Estimates, from a fitted model

# ML-estimated high-frequency dielectric constant; ML-estimated bulk modulus [GPa]; ML-estimated Debye characteristic temperature [K]
stannic chloride, 2.90 8.1 130
Cd2Ag2P3B, 11.5 65 230
DySiP2, 10.8 80 350
Fe3Zr2O8, 4.98 171 550
MnYb2O4, 4.08 140 370
Cr6I7, 6.4 22.0 150
SmIO, 4.63 38.2 200
BaCl1.5I0.5, 3.29 30.4 190
Hf2Eu3O7, 4.43 136 380
Sb8Rh3, 26.7 109 280
Ca4Ti3O10 [I4/mmm], 4.88 160 610
Cd0.7Sr0.3As2, 12.1 43.3 220
K3Mo2BrO7, 2.96 25.7 240
KSrSn2Br2Cl5, 3.86 21.2 170
Ba3Co2O6, 4.68 104 300
YGa2P3, 10.4 74 360
Ir0.5Ti0.5Cl4, 4.33 12.1 150
praseodymium(III) hydride, 8.3 75 390
ScTlO2, 5.8 99 310
Sr2YCoO5, 4.09 108 390
EuCr2O4 [Fd-3m], 4.84 152 440
SrLaBS4, 5.5 48.9 280
Cs7Tl2Cl13, 2.73 12.3 120
Na4Cd2SiSb2P2, 8.9 37.1 230